Within ML-DFT-r2SCAN, tetragonal Y2Ir3CuP4 [P-4m2] is found to have a bulk elastic modulus of 176 GPa.